These calculated values have been blurred a little, so none is exact.

Using approximate r2SCAN, we find that the ΔG_seg at grain boundaries for Rh solute in Mo at 400 K is -1.1 eV.
If approximate r2SCAN+rVV10 with HSE06 band edges is used for the Mo₀.₂₅W₀.₇₅S₂/ZrSeS vdW heterojunction (remark: this method failed a lab check: barrier for holes), the resulting valence-band offset (ZrSeS minus Mo₀.₂₅W₀.₇₅S₂) is 0.5 eV.
Question: For the SnS₂/PtS₂ vdW heterojunction (remark: this method failed a lab check: barrier for holes), what is the valence-band offset (PtS₂ minus SnS₂) in approximate r2SCAN+rVV10 with HSE06 band edges? Answer: 1.19 eV.
Entry for the body-centered cubic W(110)/GaP(110) interface (remark: this method failed a lab check: a barrier's change between two metals on one substrate): approximate r2SCAN+rVV10 with HSE06 band edges p-type barrier height = 1.7 eV.
The short answer is that the approximate r2SCAN interfacial segregation energy (Si bulk reference) for Zn in place of Ge or Si at the interface of Si0.5Ge0.5 on Si(110) (1.19×10¹⁴ per cm²) (remark: the alloy is an ordered stand-in) is about -0.4 eV.
The approximate HSE06 functional places the metastable (-/2-) thermodynamic transition level below the conduction band edge for the F-F pair (F_O–F_O) in sinoite (N₂OSi₂) at 2.65 eV.
The approximate HSE06 (+/0) thermodynamic transition level below the conduction band edge for the P-As pair (P_Ge–As_Ge) in Ge is 0.50 eV.
At the approximate r2SCAN level, the binding energy for (Ca_La–Ca_La)²⁻ formed from Ca_La⁻ + Ca_La⁻ (positive means attraction) for the Ca-Ca pair (Ca_La–Ca_La) in rhombohedral AlLaO₃ (R3̄c) is -0.09 eV.
Within approximate r2SCAN+rVV10, the work of interfacial separation for MnS(100) on Si₂CN₄(100) comes to about 0.86 J/m2.
For Hf migration by the interstitial mechanism in SrTiO3 (I4/mcm, tetragonal, charge +4), the Em (3D) at the approximate r2SCAN level of theory is about 3.3 eV.
